Calculated results with some random noise added

Compound  Symmetry  System  Method  Remark  Result
zinc-blende SiGe  -  B_Ge-V_Si pair, an ordered alloy  approximate HSE06  -  pair binding energy at total charge -1 0.19 eV
alpha-Al2O3  -  O_i defect in the first coordination shell of substitutional Si on the Al site  approximate HSE06  -  transition level for -1/-3 relative to the VBM 7.86 eV
h-BN  P63/mmc  complex of Al on the B site and a B vacancy  approximate HSE06  Al_B–v_B(0) has rearranged away from the named sites  ε(0/-1) above the valence band maximum 2.95 eV
4H-SiC  -  Mg at a site normally held by Si and a vacant Si site on neighbouring sites  approximate HSE06  Mg_Si–v_Si(-4) may not be converged; Mg_Si–v_Si can rearrange into a lower defect; v_Si can rearrange into a lower defect  fixed-charge binding energy (q = -4) -1.65 eV
C  Fd-3m  silicon on the carbon site next to an extra, interstitial hydrogen atom  approximate HSE06  -  binding energy with the Fermi level at the valence band's top 0.18 eV
AlN  P63mc  S migration by the vacancy mechanism, wurtzite, on N's site, paired with a vacancy of N, charge +2  approximate r2SCAN  The guest and the vacancy have formal charges of one sign, so they may repel, and be kept together only by the definition  long-range migration barrier (within the (0 0 1) plane) 5.55 eV
sinoite (Si2N2O)  -  Al_Si-H_i pair  approximate HSE06  -  complex binding energy with E_F at mid-gap 1.31 eV
wurtzite GaN  P63mc  Mn_Ga substitutional defect with a single S atom replacing N as its nearest neighbour  approximate HSE06  -  (+1/0) level measured from the valence band maximum 1.22 eV
2H-WS2  -  Cl at a site normally held by S in the first coordination shell of one Cl atom in place of a host S atom  approximate HSE06  Cl_S–Cl_S(+2) has its parts in two layers  ε(+2/+1) − E_V 0.63 eV
HfZrO4  Pc  aluminum substituting for zirconium paired with substitutional nitrogen on the oxygen sublattice, an ordered alloy  approximate HSE06  -  fixed-charge binding energy (q = -2) -0.41 eV
zircon (ZrSiO4)  -  La on the Zr sublattice paired with La at a site normally held by Zr at nearest-neighbour distance  approximate HSE06  -  -1/-2 ionization level above the VBM 1.1 eV
CaF2  Fm-3m  Ga interstitial with charge +3, fluorite-type  approximate HSE06  r2SCAN's barrier changed by -0.60 eV from the smaller supercell to the larger, so it may not be converged in the cell's size  hopping barrier for long-range diffusion (in all three dimensions) 1.49 eV
germanium  -  diffusing As interstitials, q = +1  approximate HSE06  -  kinetic barrier to long-range diffusion (in all three dimensions) 0.22 eV
rock-salt MgO  -  nearest-neighbour pair of the Na-on-Mg substitution and a vacancy left by a missing Mg atom  approximate HSE06  -  fixed-charge binding energy (q = -3) -0.92 eV
zinc-blende GaAs  -  nearest-neighbor pair of O replacing an As atom and Cu in place of one Ga atom  approximate HSE06  -  transition level above valence band (0/-1) -0.05 eV
hexagonal La2O3  -  nearest-neighbour pair of Y substituting for La and the O interstitial  approximate HSE06  -  energy gain upon Y_La(0) + O_i(0) → Y_La–O_i(0) 0.19 eV
alpha-quartz SiO2  P3221  Mg_Si substitutional defect next to Mg occupying one Si site  approximate HSE06  Mg_Si–Mg_Si(-3) may not be converged; Mg_Si–Mg_Si(-4) may not be converged; Mg_Si–Mg_Si can rearrange into a lower defect  transition level for -3/-4 relative to the VBM 5.17 eV
rutile SnO2  P42/mnm  Al_Sn-F_O pair  approximate HSE06  -  binding energy of the 0 complex 1.18 eV
monoclinic HfO2  P21/c  substitutional Sr on the Hf site directly beside substitutional Y on the Hf site  approximate HSE06  the host may rearrange around Sr_Hf–Y_Hf(-1)  -1/-3 level, VBM-referenced 1.65 eV
beta-Si3N4  P63/m  Mg on Si's site next to P on Si's site  approximate HSE06  -  binding energy for E_F pinned at mid-gap 1.64 eV
β-Ga2O3  -  Ge_Ga-N_O pair  approximate HSE06  the host may rearrange around Ge_Ga–N_O(+3)  +3/+2 ionization level above the VBM 0.33 eV
fcc Au  -  Co_Au with a neighbouring V_Au  approximate r2SCAN  -  energy barrier for diffusion (excluding formation) (in all three dimensions) 1.22 eV
TiO2  P42/mnm  In atom at an interstitial site with charge +3, rutile  approximate r2SCAN  In r2SCAN a form with the displaced host atom further from the guest, or the host further rearranged, lies up to 0.5 eV below the lowest compact form  migration enthalpy (in all three dimensions) 1.37 eV
InGaZnO4  P2/m  O monovacancy as a nearest neighbour of Al substituting for Zn, an ordered alloy  approximate HSE06  -  equilibrium binding energy at mid-gap -0.89 eV